Predictions of a model fitted to DFT (not simulated directly):

According to ML-r2SCAN+rVV10 with HSE06 band edges, Fm-3m CdF2(110) on Fm-3m CeO2(110) has a VBO (film − the substrate) of -1.92 eV.
At the ML model of a learned potential level, amorphous La0.34Mg0.32Si0.29Ti0.05O1.043N0.311 shows a density of 4.42 g/cm^3.